ML-DFT-r2SCAN predicts that Ti₃Ir₈Ga (P4/mmm) has an enthalpy of formation of -0.78 eV/atom.